Estimated by a model fitted to DFT

Task: estimate the ML-estimated r²SCAN+rVV10 result for Fd-3m LuRh2(110) grown on P2/c InTaO4(010) (remark: this method failed a lab check: work of separation).
Answer: work of separation 2.23 J/m²

Task: estimate the ML-estimated r²SCAN+rVV10 result for P63/mcm Hf5Ge3(10-10) grown on Pmmn CuTe(001).
Answer: work of separation 2.09 J/m²

Task: estimate the ML-estimated r²SCAN+rVV10 result for Pm-3m SrTl(111) grown on Fm-3m ThP(100).
Answer: work of separation 1.14 J/m²

Q: What does ML-estimated r²SCAN+rVV10 give for P-3m1 Ac2O3(0001) on C2/c Bi2Se3O10(100)?
A: The work of separation is 1.27 J/m².

Task: estimate the ML-estimated r²SCAN+rVV10 result for F-43m AlSb(110) grown on Fm-3m BaF2(110).
Answer: work of separation 0.95 J/m²

Q: What does ML-estimated r²SCAN+rVV10 give for Pm-3m Ti3AlN(100) grown on Pnma SrNbO3(010)?
A: The work of separation is 3.8 J/m².

Q: What does ML-estimated r²SCAN+rVV10 give for Cmcm CrB(010) grown on F-43m BP(110) (remark: this method failed a lab check: work of separation)?
A: The work of separation is 3.19 J/m².

Task: estimate the ML-estimated r²SCAN+rVV10 result for P21/m Ir4Si5(001) grown on I4/mcm SrS2(112) (remark: this method failed a lab check: work of separation).
Answer: work of separation 1.43 J/m²

Task: estimate the ML-estimated r²SCAN+rVV10 result for R-3m GaGeTe(0001) grown on C2/m Y2Si2O7(010).
Answer: work of separation 0.43 J/m²

Q: What does ML-estimated r²SCAN+rVV10 give for F-43m GaN(100) grown on Fm-3m SnTe(100)?
A: The work of separation is 2.93 J/m².

Task: estimate the ML-estimated r²SCAN+rVV10 result for Pm-3m ZrRh3(100) grown on P6/mmm LaCu2(10-11).
Answer: work of separation 3.78 J/m²

Task: estimate the ML-estimated r²SCAN+rVV10 result for R-3m Bi(01-12) grown on P63/mcm Ta5N6(10-10).
Answer: work of separation 2.09 J/m²